Machine-learning estimates, not calculations

formula	method	remark	result
P63/m Nb3Te4(10-10) on Cmcm Pd3S(001)	surrogate r²SCAN+rVV10	-	work per unit area to separate the interface into two free surfaces 1.9 J/m^2
orthorhombic ZnSb(100) on a cubic Rb3AuO(110) substrate	surrogate r²SCAN+rVV10	-	work per unit area to separate the interface into two free surfaces 0.6 J/m^2
P63/mmc Zr2InN(10-10) on P63/mmc Dy(0001)	surrogate r²SCAN+rVV10	-	work per unit area to separate the interface into two free surfaces 1.9 J/m^2
Fm-3m NaF(100) on Pmc21 AlInN2(010) [wurtzite (10-10)]	surrogate r²SCAN+rVV10	-	work per unit area to separate the interface into two free surfaces 0.6 J/m^2
rhombohedral CaMgC2O6(10-14) on a rhombohedral BaSnF6(01-12) substrate	surrogate r²SCAN+rVV10	-	work per unit area to separate the interface into two free surfaces 0.8 J/m^2
P-6m2 MoC(10-10) on P42/mnm MgTa2O6(100)	surrogate r²SCAN+rVV10	this method failed a lab check: work of separation	work per unit area to separate the interface into two free surfaces 0.8 J/m^2
Pm-3m NbO(100) on Pm-3m BaZrO3(100)	surrogate r²SCAN+rVV10	this method failed a lab check: work of separation	work per unit area to separate the interface into two free surfaces 3.5 J/m^2
tetragonal MoSi2(001) on a tetragonal K2PdCl4(111) substrate	surrogate r²SCAN+rVV10	this method failed a lab check: work of separation	work per unit area to separate the interface into two free surfaces 1 J/m^2
Fe(110)/Si-ended CoSi(111) (FeSi type) stack	surrogate r²SCAN+rVV10	this method has passed no lab check, and failed one on pairs that react	reversible work per unit area to separate the interface into two free surfaces 3.7 J/m^2
fcc Pt(111) on a hexagonal Nb3S4(10-10) substrate	surrogate r²SCAN+rVV10	-	work per unit area to separate the interface into two free surfaces 2.3 J/m^2
Pnma Ni2Si(101) on Cmcm TaB(111)	surrogate r²SCAN+rVV10	-	work per unit area to separate the interface into two free surfaces 4.7 J/m^2
fcc Pt(111) on a tetragonal Sr2TiO4(110) substrate	surrogate r²SCAN+rVV10	this method failed a lab check: work of separation	work per unit area to separate the interface into two free surfaces 1.3 J/m^2
C2/m TaSb2(20-1) on I-4 Ni3P(110)	surrogate r²SCAN+rVV10	-	work per unit area to separate the interface into two free surfaces 1.8 J/m^2
trigonal ThCu2P2(10-11) on an orthorhombic AlInN2(100) [wurtzite (11-20)] substrate	surrogate r²SCAN+rVV10	-	work per unit area to separate the interface into two free surfaces 1.6 J/m^2
tetragonal CoSn2(110) on a tetragonal Ta2Se(001) substrate	surrogate r²SCAN+rVV10	-	work per unit area to separate the interface into two free surfaces 0.5 J/m^2
Fm-3m InTe(111) on F-43m ZnS(100)	surrogate r²SCAN+rVV10	this method failed a lab check: work of separation	work per unit area to separate the interface into two free surfaces 0.7 J/m^2
cubic BaO(100) on a trigonal SrMg2As2(0001) substrate	surrogate r²SCAN+rVV10	-	work per unit area to separate the interface into two free surfaces 1 J/m^2
hexagonal NbB2(0001) on a hexagonal Ho(10-11) substrate	surrogate r²SCAN+rVV10	-	work per unit area to separate the interface into two free surfaces 4.2 J/m^2
cubic HoTl(110) on a cubic La2Hf2O7(110) substrate	surrogate r²SCAN+rVV10	this method failed a lab check: work of separation	work per unit area to separate the interface into two free surfaces 1.2 J/m^2
P63/m Nb3Se4(10-10) on Pnnm Zr2Se(110)	surrogate r²SCAN+rVV10	-	work per unit area to separate the interface into two free surfaces 2 J/m^2
P6/mmm YCu5(0001) on Cmcm CaTi2O4(001)	surrogate r²SCAN+rVV10	-	work per unit area to separate the interface into two free surfaces 2 J/m^2
B20 PdGa(100) on a pyrochlore La2Sn2O7(100) substrate	surrogate r²SCAN+rVV10	this method failed a lab check: work of separation	work per unit area to separate the interface into two free surfaces 1.4 J/m^2
Fm-3m NaI(100) on Cmce KO(110)	surrogate r²SCAN+rVV10	-	work per unit area to separate the interface into two free surfaces 0.3 J/m^2
cubic YZn(110) on a rhombohedral RbTmS2(10-14) substrate	surrogate r²SCAN+rVV10	this method failed a lab check: work of separation	work per unit area to separate the interface into two free surfaces 1.3 J/m^2